crystal, symmetry, case, theory, remark, result
monoclinic RbIn3O2 (rubidium indium oxide), C2/m, -, ML-DFT-HSE06, -, ΔEf -0.97 eV/atom
cubic LiNbCoAl intermetallic, F-43m, -, ML-DFT-r2SCAN, -, hole mass 0.70 m_0
amorphous (Al2O3)0.562(MgO)0.234(SiO2)0.203, -, -, ML-r2SCAN+rVV10, a learned potential made the glass, formation energy E_f -3.15 eV/atom
Li2Ba3S2F4, I4/mmm, -, ML-DFT-r2SCAN, -, bulk modulus B 53 GPa
triclinic Rh2ReTe4 (rhodium rhenium telluride), P-1, -, ML-DFT-r2SCAN, -, shear elastic modulus 37.7 GPa
cubic Tl2Sn2O7 (thallium tin oxide), Fd-3m, nitrogen replacing oxygen, "an ML model of the study of a defect (r2SCAN, against HSE06's band edges)", further charges may be stable, "energy of formation of the defect with the Fermi energy at the gap centre, in the growth limit that favours it 3.64 eV"
trigonal Ag2GaInO4 (silver gallium indium oxide), P-3m1, temperature: 300 K, ML-DFT-r2SCAN, -, monoisotopic lattice thermal conductivity 12.9 W m-1 K-1
trigonal Cr5 Mn2 O12 Sb1, P-3m1, (0001) surface plane, an ML model of the study of adsorption in HSE06 (starting from r2SCAN's structures), -, E_ads of NH3 (HSE06) -1.27 eV
Ac3LaIn2B6O18, C2/c, N on O's site, ML-DFT-HSE06, further charges may be stable, (+1/0) donor level above the valence band 0.99 eV
MnSn2, I4/mcm, -, ML-DFT-PBEsol, -, electron-phonon resistivity at 300 K 52 μΩ-cm
CdMoTeO6, P-421m, "(001) surface, from the bulk band edges", ML-DFT-HSE06, -, VBM depth below vacuum 8.82 eV
La3Sn7/c-BN(001) Schottky contact, -, -, ML-DFT-r2SCAN, -, interfacial energy 3.38 J/m²